Estimates from a network trained on simulations (not calculations).

With ML-r²SCAN+rVV10 with HSE06 band edges, we obtain for PbWO$_4$(101) with a RuAl(110) overlayer a Schottky barrier height for electrons of 1.83 eV.